Estimated by a model fitted to DFT

3C-SiC, diffusion of interstitial zirconium, singly positive
functional: ML-predicted DFT (r2SCAN)
migration barrier: 1.93 eV